Estimated by a model fitted to DFT

The Na_Hf-W_Hf pair in monoclinic HfO2 in P21/c was studied in ML-HSE06, where its complex binding energy for total charge -3 equals 0.17 eV.
Ba on Zr's site next to Zn on Zr's site in m-ZrO2 was studied in ML-estimated HSE06, where its binding energy associated with Ba_Zr(0) + Zn_Zr(-2) → Ba_Zr–Zn_Zr(-2) equals 1.69 eV.
Li substituting C and migrating via a C vacancy in the +1 charge state in SiC in P63mc (4H) was studied in estimated r2SCAN, where its diffusion barrier equals 4 eV.
A nearest-neighbor pair of interstitial Mn and interstitial Li in diamond cubic Si in Fd-3m was studied in ML-HSE06 (remark: shallow levels aren't counted), where its ε(+1/0) referenced to the valence band edge equals 0.95 eV.
A complex of Sb replacing a Si atom and a K_i interstitial in quartz (SiO2) in P3221 was studied in estimated HSE06, where its binding energy (Fermi level at the valence band's top) equals -0.99 eV.
An interstitial Fe atom paired with Zn at a site normally held by Ga at nearest-neighbour distance in monoclinic Ga2O3 was studied in estimated HSE06, where its reaction energy gain for Zn_Ga(0) + Fe_i(+2) → Zn_Ga–Fe_i(+2) equals 0.61 eV.
La on Al's site next to Zr on Al's site in wurtzite AlN in P63mc was studied in estimated HSE06, where its binding energy with the Fermi level at the conduction band's bottom equals 0.51 eV.
Within ML-r2SCAN, interstitial Br diffusion in SnO2 in P42/mnm (rutile, charge -1) is found to have an energy barrier for diffusion (excluding formation) of 0.36 eV.